Every entry in this file is a machine-learned estimate of what the listed functional would return, not a calculated or measured result. Some random noise has been added.

Entry for the B monovacancy next to the Cu-on-B substitution in bulk hexagonal BN: ML-HSE06 association energy (energy released on pairing, with all species neutral) = 3.82 eV.
For the neutral complex binding energy for a single Se atom replacing O in the first coordination shell of an empty Ga lattice site in crystalline InGaZnO4, with Ga and Zn ordered in rows, the ML-HSE06 value is 3.20 eV.
Going by ML-HSE06, the neutral-pair binding energy for substitutional Ta on the B site directly beside a single Si atom replacing N in cubic BN should be 3.69 eV.
For the association energy (energy released on pairing, with all species neutral) of the 1NN complex of a single Cd atom replacing Ce with the Li interstitial in CeO2 (Fm-3m), ML-HSE06 yields about 3.6 eV.
The ML-HSE06 functional places the pairing energy (isolated neutral defects minus neutral pair, positive if bound) for a single Au adatom as a nearest neighbour of one Hf atom adsorbed on the sheet in monolayer WSe2 at 2.44 eV.
If ML-HSE06 is used for Ta on the Si sublattice and a single Au interstitial in adjacent positions in the zircon, ZrSiO4 lattice, the resulting neutral-pair binding energy is about 3.5 eV.
When substitutional Ni on the N site and Pt at an interstitial site side by side in orthorhombic Si2N2O is treated with ML-HSE06, the neutral complex binding energy is about 5.3 eV.
The table lists the ML-HSE06 defect-defect binding energy for one P atom in place of a host S atom with an extra Pd atom between lattice sites as its nearest neighbour in WS2 (P63/mmc) (remark: all defects neutral) as 1.8 eV.
For the nearest-neighbour pair of one Ca atom in place of a host Al atom and one Sb atom in place of a host Al atom in θ-Al2O3, the pair binding energy (neutral charge states, negative if unbound) at the ML-HSE06 level of theory is about 6.4 eV.
